Within ML-r2SCAN meta-GGA, tetragonal Y8ScAl20B8W3 (P-42m, No. 111) is found to have a plasma frequency ω_p of 2.26 eV.
rhombohedral Ni2ZnSi3 (R3m, No. 160) was studied in ML-r2SCAN meta-GGA, where its plasma frequency ω_p equals 6.54 eV.
Within ML-r2SCAN meta-GGA, orthorhombic V5Al (Cmmm, No. 65) is found to have a plasma frequency ω_p of 2.64 eV.
Within ML-r2SCAN, from the Fermi surface, orthorhombic Ti2Rh5Mn (Pbam, No. 55) is found to have a ⟨ħω_p⟩ of 3.20 eV.
SrAu2BiAs (I4mm) was studied in ML-r2SCAN+rVV10, where its plasma frequency ω_p equals 4.22 eV.
Within ML-r2SCAN meta-GGA, monoclinic Hf12Al4IrPt (Cm, No. 8) is found to have a plasma frequency ω_p of 2.21 eV.
Within ML-r2SCAN meta-GGA, Rh4TeAs3 (P-62c) is found to have a plasma frequency ω_p of 3.54 eV.
orthorhombic La3Mg2Au3In (Amm2, No. 38) was studied in ML-r2SCAN meta-GGA, where its plasma frequency ω_p equals 3.12 eV.
Within ML-r2SCAN meta-GGA, tetragonal MgPd4Ni3 (I4/mmm, No. 139) is found to have a plasma frequency ω_p of 4.77 eV.
cubic Ba3Pd4In4 (I-43m, No. 217) was studied in ML-r2SCAN meta-GGA, where its plasma frequency ω_p equals 2.66 eV.
Within ML-r2SCAN meta-GGA, cubic La12Co6Si (Im-3, No. 204) is found to have a plasma frequency ω_p of 1.78 eV.
Within ML-r2SCAN meta-GGA, tetragonal Mg6PtGa (I4/mmm, No. 139) is found to have a ħω_p (r²SCAN) of 6.38 eV.
Within ML-r2SCAN meta-GGA, triclinic Bi4B2Pt2Se7 (P1, No. 1) is found to have a plasma frequency ω_p of 1.50 eV.
Within ML-r2SCAN meta-GGA, rhombohedral TaTiNi2 (R-3m, No. 166) is found to have a plasma frequency ω_p of 3.06 eV.
tetragonal LaY2Sr (P4mm, No. 99) was studied in ML-r2SCAN meta-GGA, where its plasma frequency ω_p equals 1.90 eV.
Within ML-r2SCAN meta-GGA, tetragonal Ti2DyRu (P4/mmm, No. 123) is found to have a plasma frequency ω_p of 3.48 eV.
Within ML-r2SCAN meta-GGA, orthorhombic Mg7TiGa2Rh6 (Fmm2, No. 42) is found to have a plasma frequency ω_p of 3.13 eV.
La3Al3B2 (Cmcm) was studied in ML-r2SCAN meta-GGA, where its plasma frequency ω_p equals 2.24 eV.
Within ML-r2SCAN meta-GGA, cubic FeIrCuGa (F-43m, No. 216) is found to have a plasma frequency ω_p of 5.31 eV.
tetragonal BaAuAl2Si (I4mm, No. 107) was studied in ML-r2SCAN meta-GGA, where its plasma frequency ω_p equals 3.99 eV.
orthorhombic Sr6RhPd (Amm2, No. 38) was studied in ML-r2SCAN+rVV10, where its plasma frequency ω_p equals 2.30 eV.
monoclinic Li5Ca10Pd18Pt12 (Pc, No. 7) was studied in ML-r2SCAN meta-GGA, where its plasma frequency ω_p equals 2.90 eV.
Within ML-r2SCAN meta-GGA, rhombohedral YTh2Fe2Cu6 (R3m, No. 160) is found to have a plasma frequency ω_p of 2.48 eV.
monoclinic Ti4Nb3In (P2/m, No. 10) was studied in ML-r2SCAN meta-GGA, where its plasma frequency ω_p equals 2.73 eV.